a-Si18As13Te69 (at.%)
functional: ML-r2SCAN+D3
remark: a learned potential made the glass
estimated gap without tail states: 1.14 eV

Al3 Hf5 Mo10 Nb12 Zn3 (P-3m1)
functional: ML-r2SCAN
bulk modulus: 176 GPa

Sb4S5Cl2 (Pnma)
functional: ML-r2SCAN+rVV10
mean electron effective mass: 0.61 m_e

Fe2 H8 K1 Li1 (P-3)
functional: ML-r2SCAN+U+rVV10
formation energy: -0.17 eV/atom

RbAuSe2 (P4/mbm), (100) surface
functional: ML-r2SCAN+rVV10
ionization energy: 5.42 eV

Al1 As3 Ba4 O13 (P1)
functional: ML-HSE06
estimated band gap: 5.56 eV

S3 Se3 Tm4 (I2_13)
functional: ML-r2SCAN and r2SCAN+rVV10
static dielectric constant: 14.8

bilayer Ag2WSe4
functional: ML-r2SCAN+rVV10
remark: this method failed a lab check
work of separation: 0.275 J/m²

Ca4HfZr3Si4O20 (P-1), (02-3) surface
functional: ML-r2SCAN
ionization energy: 6.48 eV

Nb3 Ni5 O12 (P1), V_O^{×}, O-rich
functional: ML-r2SCAN
formation energy: 3.92 eV

Hg1 K2 S2 Se2 Si1 (010) (Pc)
functional: ML-r2SCAN+rVV10
ionization energy: 5.02 eV

Imma Zn2SnO4(100) [spinel (110)] on Fm-3m TiN(100)
functional: ML-r2SCAN+rVV10
remark: this method failed a lab check
work of separation: 2.08 J/m²

Fe(110) on ZnO(11−20) (wurtzite structure)
functional: ML-r2SCAN+rVV10
remark: this method failed a lab check
work of separation: 2.08 J/m²

S3 Sc2 (Fddd), N_S
functional: ML-DD-RSH-CAM
remark: further charges may be stable
transition level above valence band (0/-1): 0.45 eV

CsLiF3 (Fm-3m)
functional: ML-HSE06
electronic permittivity: 2.55

Al4 Bi2 O11 Sn1 (P4_12_12), V_Sn
functional: ML-HSE06
remark: further charges may be stable
transition level above valence band (0/-1): 1.09 eV